formula; theory; remark; result
amorphous Al62Sr24Si14 oxide; ML-DFT (r2SCAN); a learned potential made the glass; estimated gap with tail states 4.10 eV
amorphous S0.66Ge0.25Sb0.09; ML-r2SCAN+D3; a learned potential made the glass; estimated gap without tail states 2.34 eV
amorphous Mg59Y41 oxynitride with 29% N; ML-hybrid DFT (HSE06); a learned potential made the glass; estimated gap with tail states 3.13 eV
amorphous Al0.32Y0.28Ta0.24Ge0.16O1.82; ML-DFT (r2SCAN); a learned potential made the glass; estimated gap with tail states 4.06 eV